These calculated values have been blurred a little, so none is exact

| Compound | Symmetry | Case | Theory | Ε(+1/-1) referenced to the valence band edge [eV] |
|---|---|---|---|---|
| HfO2 | Pca21 | F on the O sublattice in the first coordination shell of C at a site normally held by O | approximate HSE06 | 3.17 |